{"compound": "orthorhombic Ag2SbBS4", "space_group": "Pmn21", "method": "ML-r2SCAN", "electron effective mass [m₀]": 0.56}
{"compound": "film of zinc (0001) on divanadium carbide (111) (ζ-Fe2N structure)", "method": "ML-r2SCAN+rVV10", "remark": "this method failed a lab check", "separation work [J/m^2]": 2.70}